Machine-learning estimates, not calculations

Calculations on the H_i–Be_i pair in 3C-silicon carbide (F-43m) with surrogate HSE yield a binding energy of the complex (Be_i (q = +2) + H_i (q = +1) -> (Be_i–H_i) (q = +3), isolated defects minus complex) of -0.66 eV. Calculations on the Te_O–F_O pair in baddeleyite-type hafnia with ML-HSE yield a binding energy of the complex (Fermi level in the middle of the gap, isolated defects minus complex) of 0.46 eV.